# Learned estimates of DFT results for materials that may not exist

copper(111) on GST(0001)
functional: ML-r²SCAN+rVV10 with HSE06 band edges
remark: this method failed a lab check
E$_c$ − E$_F$ at the interface: -0.1 eV

P63/mmc Ti2AlC(0001) on Aea2 Si2CN4(100)
functional: ML-r²SCAN+rVV10 with HSE06 band edges
remark: this method failed a lab check
E$_c$ − E$_F$ at the interface: 2.6 eV

cobalt disilicide (111) on potassium magnesium hydride (100)
functional: ML-r²SCAN+rVV10 with HSE06 band edges
remark: this method failed a lab check
E$_c$ − E$_F$ at the interface: 1.6 eV

P21/m MoTe2(001) on F-43m BeSe(110)
functional: ML-r²SCAN+rVV10 with HSE06 band edges
remark: this method failed a lab check
E$_c$ − E$_F$ at the interface: 1.6 eV

Pmmn CuTe(001) on P-4m2 InGaP2(100) [zincblende (110)], fit 3
functional: ML-r²SCAN+rVV10 with HSE06 band edges
remark: this method failed a lab check
E$_c$ − E$_F$ at the interface: 1.2 eV

vanadium nitride (100) on strontium fluoride (111)
functional: ML-r²SCAN+rVV10 with HSE06 band edges
remark: this method failed a lab check
E$_c$ − E$_F$ at the interface: 2.4 eV

tantalum nitride (11$\bar{2}$0) (P$\bar{6}$m2) on Ba$_3$GeO(010)
functional: ML-r²SCAN+rVV10 with HSE06 band edges
remark: this method failed a lab check
E$_c$ − E$_F$ at the interface: 0.6 eV

silver(110) on Na$_4$OI$_2$(001)
functional: ML-r²SCAN+rVV10 with HSE06 band edges
remark: this method failed a lab check
E$_c$ − E$_F$ at the interface: 1.5 eV

CoPt(001) on calcium titanium silicate (100)
functional: ML-r²SCAN+rVV10 with HSE06 band edges
remark: this method failed a lab check
E$_c$ − E$_F$ at the interface: 0.6 eV

copper diselenide (010) on scandium(III) selenide (001)
functional: ML-r²SCAN+rVV10 with HSE06 band edges
remark: this method failed a lab check
E$_c$ − E$_F$ at the interface: 0.9 eV

Pm-3m FeCo(110) on Pm-3m CsAu(110)
functional: ML-r²SCAN+rVV10 with HSE06 band edges
remark: this method failed a lab check
E$_c$ − E$_F$ at the interface: -0.1 eV

Fm-3m Al(111) on Pnma Sr2Ge(001)
functional: ML-r²SCAN+rVV10 with HSE06 band edges
remark: this method failed a lab check
E$_c$ − E$_F$ at the interface: 0.5 eV